# Neural-network predictions

According to ML-r2SCAN+rVV10 with HSE06 band edges, cubic RuAl (100) on cubic Rb2Se (110), coincidence cell 3 (remark: this method failed a lab check) has a ΦBn of 0.43 eV.